amorphous silicon boron oxynitride (Si0.8B0.2O1.267N0.422) | ML-r2SCAN+rVV10 (remark: a learned potential made the glass) | formation energy per atom -2.33 eV atom⁻¹